Approximate values from a learned model for possibly hypothetical materials (not calculations):

Formula, Space group, Case, Method, Remark, Charge-state 0 formation energy (E_F at the VB maximum) [eV]
magnesium metasilicate, "Pbca, orthorhombic", "Cl_O, defect formation energy minimized over growth conditions", ML-r²SCAN with HSE06 band edges, further charges may be stable, 4.2